Estimates, from a fitted model

Columns: ML-estimated point of fusion [kelvin]; ML-estimated volume per atom [Å³ per atom]; ML-estimated bulk modulus [GPa]
Ag₃W: 1387, 16.6, 150
C₁₄H₁₆MgF₁₂B₂O₂: 410, 10.5, 11
EuO₆: 615, 14.5, 29
Rb₁₆Yb₂Cu₂Sn₂O₁₇: 1165, 21, 42
TlZn₂I₃: 681, 35, 18
Ba(AsO₃)₂: 1450, 13.8, 90
GaSBr: 846, 27, 19
MgZn₅Se₆: 1619, 23, 62
Nd₂Hf₂HgO₈: 1989, 14.0, 150
Lu2Al3P3S15: 1148, 24, 27
Gd₃Co₅: 1342, 17.0, 100
Rb₄LaCoF₉: 1082, 18.0, 43
Ce₂CoS₄: 1701, 21, 74
Cu₁₅Rh₂: 1233, 12.1, 150
CoSn2O5 (Cmcm): 1888, 11.9, 170
Ti₂N₃: 2121, 9.8, 260
Nb₂Al₃: 1934, 16.4, 150
Rb2HgCl4: 643, 33, 14
TiCu₂: 1299, 13.3, 130
Tb₂₆Ru₈Sn₉: 1470, 26, 69
Sc₅₇C₁₃: 1727, 21, 73
Sr2OF2: 1951, 16.8, 77
K₂Ba₂Sr₂MgF₁₂: 1275, 16.4, 52
CaMn₅: 1317, 16.4, 72